Neither calculated nor measured, every value below is a machine-learned model's estimate of what the named method would find. Some random noise has been added.

In the case of the B_i–C_P complex in zinc-blende gallium(III) phosphide, the complex binding energy for neutral defects (isolated defects minus complex) from ML-estimated hybrid DFT (HSE06) is 3.3 eV.
In ML-estimated hybrid DFT (HSE06), the binding energy (neutral pair from neutral constituents, isolated defects minus complex) associated with the Sb<sub>As</sub>–O<sub>i</sub> center in CuAu-I ordered InGaAs<sub>2</sub> (atomically ordered alloy) is 0.0 eV.
Within the ML-estimated hybrid DFT (HSE06) approximation, the binding energy of the complex (neutral defects, > 0 is attractive) for Bi on Si's site next to interstitial Cr in 3C-SiC (F-43m) takes the value 0.4 eV.
With ML-estimated hybrid DFT (HSE06), the neutral complex binding energy for a defect pair in monolayer MoS<sub>2</sub> with an added Ru atom on top of the layer next to the Br_S substitutional defect is 2.24 eV.
Property: pair stabilization energy (energy saved by combining two neutral defects into a neutral complex); system: the nearest-neighbour pair of a single O atom replacing S and the Cl_S substitutional defect in monolayer MoS<sub>2</sub>; ML-estimated hybrid DFT (HSE06) value: about 0.7 eV.
Based on ML-estimated hybrid DFT (HSE06), the complex binding energy (neutral defects, isolated defects minus complex) for the Sc-Si pair (Sc_Ca–Si_F) in fluorite CaF2 is estimated at 3.61 eV.
Modelling a Bi–Pd defect pair (Bi$_{O}$–Pd$_{i}$) in α-SnO (P4/nmm) with ML-estimated hybrid DFT (HSE06), one finds that the binding energy (neutral defects, positive if bound) is 0.8 eV.
The ML-estimated hybrid DFT (HSE06) number for the binding energy (positive if they attract) (between neutral defects) of an oxygen vacancy defect neighboring a hydrogen interstitial (Vac_O–H_i) in α-SnO is 1.54 eV.
At the ML-estimated hybrid DFT (HSE06) level, the E$_{bind}$ (isolated defects minus complex) for neutral defects for the Sr-Cu pair (Sr$_{Si}$–Cu$_{Si}$) in zircon (ZrSiO$_{4}$) is 1.04 eV.
According to ML-estimated hybrid DFT (HSE06), the binding energy (positive if they attract) (between neutral defects) for the sodium–boron complex (Na$_\text{i}$–B$_\text{i}$) in α-quartz germania equals 1.4 eV.
Question: For a defect pair of the W interstitial and Mg replacing Ca in cubic CaF2, what is the binding energy (positive if they attract) (between neutral defects) in ML-estimated hybrid DFT (HSE06)? Answer: 0.97 eV.
ML-estimated hybrid DFT (HSE06) puts the Eb (positive if bound) for neutral pair from neutral constituents for an As–vacancy defect pair (As(O)–V(In)) in IGZO (P2/m, an ordered alloy) at 5.84 eV.
